Surrogate-model predictions

Formula, Symmetry, System, Functional, Result
diamond-cubic Ge, -, lithium-lithium pair (Li_i–Li_Ge), surrogate HSE06, binding energy (positive if they attract) (Li_Ge(-1) + Li_i(+1) → Li_Ge–Li_i(0)) 0.83 eV
anatase (TiO2), -, tantalum-niobium pair (Ta_Ti–Nb_Ti), ML-predicted HSE06, binding energy (positive if they attract) (Fermi level at mid-gap) -0.11 eV
zinc-blende GaP, "F-43m, no. 216", magnesium-carbon pair (Mg_Ga–C_Ga), ML-HSE06, binding energy (positive if they attract) (C_Ga(+1) + Mg_Ga(-1) → C_Ga–Mg_Ga(0)) 0.61 eV
w-AlN, -, potassium-iron pair (K_Al–Fe_Al), ML-predicted HSE06, binding energy (positive if they attract) (Fermi level at the valence band's top) -0.01 eV
MgO, Fm-3m, As on Mg's site next to In on Mg's site, estimated HSE06, binding energy (positive if they attract) (As_Mg(-1) + In_Mg(0) → As_Mg–In_Mg(-1)) 0.74 eV
zinc-blende AlAs, F-43m, interstitial Cl next to interstitial Ni, ML-HSE06, binding energy (positive if they attract) (Fermi level at the conduction band's bottom) 0.4 eV
zinc-blende InP, -, cobalt-tungsten pair (Co_i–W_In), ML-HSE06, binding energy (positive if they attract) (W_In(0) + Co_i(+1) + e⁻ → W_In–Co_i(0)) 0.53 eV
zincite (ZnO), -, iron-cobalt pair (Fe_i–Co_i), estimated HSE06, binding energy (positive if they attract) (Co_i(+1) + Fe_i(+2) → Co_i–Fe_i(+3)) -0.72 eV
α-quartz SiO2, -, lithium-rhenium pair (Li_i–Re_Si), ML-HSE06, binding energy (positive if they attract) (Fermi level at mid-gap) -0.08 eV
zinc-blende GaAs, "F-43m, no. 216", potassium-arsenic pair (K_Ga–As_Ga), estimated HSE06, binding energy (positive if they attract) (between neutral defects) 1.75 eV
wurtzite BeO, P63mc, Ga on Be's site next to Hf on Be's site, ML-predicted HSE06, binding energy (positive if they attract) (Ga_Be(+1) + Hf_Be(+2) → Ga_Be–Hf_Be(+3)) -1.38 eV
theta-Al2O3, -, vacancy-calcium pair (v_O–Ca_Al), ML-predicted HSE06, binding energy (positive if they attract) (between neutral defects) 3.7 eV
beta-Si3N4, -, tellurium-selenium pair (Te_N–Se_N), ML-predicted HSE06, binding energy (positive if they attract) (Fermi level at the valence band's top) -0.64 eV
bixbyite In2O3, "Ia-3, no. 206", chromium-titanium pair (Cr_i–Ti_In), estimated HSE06, binding energy (positive if they attract) (Fermi level at the host's own trapped hole's level) -0.83 eV
hexagonal La2O3, "P-3m1, no. 164", potassium-germanium pair (K_i–Ge_La), ML-estimated HSE06, binding energy (positive if they attract) (Ge_La(+1) + K_i(+1) → Ge_La–K_i(+2)) 0.43 eV
zinc-blende ZnSe, F-43m, F on Se's site next to Nb on Zn's site, estimated HSE06, binding energy (positive if they attract) (F_Se(+1) + Nb_Zn(+1) → F_Se–Nb_Zn(+2)) -0.1 eV